Calculated results with some random noise added

{"formula": "wurtzite AlN", "sg": "P6₃mc, no. 186", "case": "titanium on the aluminum site paired with oxygen on the nitrogen site", "xc": "approximate DFT-HSE06", "remark": "at or just beyond a band edge in HSE06", "trap level Et − Ev (1-/2-) [eV]": 5.6}
{"formula": "beta-Si3N4", "sg": "P63/m", "case": "vacancy of Si next to interstitial H", "xc": "approximate DFT-HSE06", "remark": "the host may rearrange around v_Si–H_i(-1)", "trap level Et − Ev (1-/3-) [eV]": 2.26}